Formula & Theory & Remark & Conduction band discontinuity ΔE_c (positive if higher in the second layer) [eV] \\
\hline
YInO3/BiScO3 (substrate: PbSnO3(001)) & an ML model of a dielectric-dependent hybrid+SOC & this method failed a lab check & -0.65 \\
β-Al1.5In0.25Ga0.25O3/β-AlGaO3 on β-Al0.5Ga1.5O3(010) & an ML model of a dielectric-dependent hybrid+SOC & this method failed a lab check & 0.16 \\
Ba0.5Pb0.5TiO3/KNb0.5Sb0.5O3 (substrate: KNbO3(001)) & an ML model of a dielectric-dependent hybrid+SOC & this method failed a lab check & 0.71 \\
PbTiO3/PbGeO3 on BiScO3(001) & an ML model of a dielectric-dependent hybrid+SOC & this method failed a lab check & -1.74 \\
β-AlIn0.5Ga0.5O3/β-Al0.75Ga1.25O3 (substrate: β-AlGaO3(010)) & an ML model of a dielectric-dependent hybrid+SOC & this method failed a lab check & 0.90 \\
PbHf0.75Sn0.25O3/PbHfO3 (substrate: PrScO3(001)) & an ML model of a dielectric-dependent hybrid+SOC & this method failed a lab check & 0.13 \\
β-Al0.5In0.25Ga1.25O3/β-FeGaO3 on β-Ga2O3(−201) & an ML model of a dielectric-dependent hybrid+SOC & this method failed a lab check & -0.23 \\
SrTiO3/K0.5Ag0.5Nb0.75Sb0.25O3 on K0.5Ag0.5TaO3(001) & an ML model of a dielectric-dependent hybrid+SOC & this method failed a lab check & -0.57 \\
LaAl0.25Lu0.75O3/KTaO3 on K0.5Na0.5TaO3(001) & an ML model of a dielectric-dependent hybrid+SOC & this method failed a lab check & -3.17 \\
KNbO3/BiAlO3 (substrate: SrTiO3(001)) & an ML model of a dielectric-dependent hybrid+SOC & this method failed a lab check & 0.35 \\
β-Sc0.5In0.25Ga1.25O3/β-Ga2O3 (substrate: β-Al0.5Ga1.5O3(−201)) & an ML model of a dielectric-dependent hybrid+SOC & this method failed a lab check & -0.37 \\
β-Al1.5In0.5O3/β-Al0.25In0.25Ga1.5O3 (substrate: β-Ga2O3(010)) & an ML model of a dielectric-dependent hybrid+SOC & this method failed a lab check & -0.82 \\
LaAl0.5Sc0.5O3/NaTa0.75Nb0.25O3 on CaZrO3(001) & an ML model of a dielectric-dependent hybrid+SOC & this method failed a lab check & -2.52 \\
β-Al0.25In0.5Ga1.25O3/β-Al1.25In0.25Ga0.5O3 (substrate: β-Al0.75In0.25GaO3(010)) & an ML model of a dielectric-dependent hybrid+SOC & this method failed a lab check & 1.06 \\
β-Al0.5Ga1.5O3/β-Y2O3 on β-Ga2O3(001) & an ML model of a dielectric-dependent hybrid+SOC & this method failed a lab check & 1.48 \\
PbSn0.5Ti0.5O3/Sr0.5Pb0.5HfO3 (substrate: Sr0.5Pb0.5HfO3(001)) & an ML model of a dielectric-dependent hybrid+SOC & this method failed a lab check & 1.25 \\
PbTiO3/Sr0.5Pb0.5Hf0.75Ti0.25O3 on KTa0.75Nb0.25O3(001) & an ML model of a dielectric-dependent hybrid+SOC & this method failed a lab check & 1.00 \\
SrSnO3/Sr0.5Ca0.5HfO3 (substrate: CaZrO3(001)) & an ML model of a dielectric-dependent hybrid+SOC & this method failed a lab check & 2.33 \\
LaScO3/Ba0.5Sr0.5Sn0.75Ge0.25O3 (substrate: GdScO3(001)) & an ML model of a dielectric-dependent hybrid+SOC & this method failed a lab check & -3.36 \\
KTa0.5Nb0.5O3/AgTa0.25Nb0.75O3 on LaAlO3(001) & an ML model of a dielectric-dependent hybrid+SOC & this method failed a lab check & -0.13 \\
β-Al0.75Ga1.25O3/β-In0.25Ga1.75O3 on β-Al0.75In0.5Ga0.75O3(010) & an ML model of a dielectric-dependent hybrid+SOC & this method failed a lab check & -0.91 \\
La0.5Y0.5InO3/CaZrO3 (substrate: Ba0.5Sr0.5ZrO3(001)) & an ML model of a dielectric-dependent hybrid+SOC & this method failed a lab check & 0.74 \\
Sr0.5Ca0.5ZrO3/Sr0.5Pb0.5ZrO3 on Ba0.5Pb0.5ZrO3(001) & an ML model of a dielectric-dependent hybrid+SOC & this method failed a lab check & -0.31 \\
AgNbO3/AgTaO3 (substrate: SrTiO3(001)) & an ML model of a dielectric-dependent hybrid+SOC & this method failed a lab check & 0.79 \\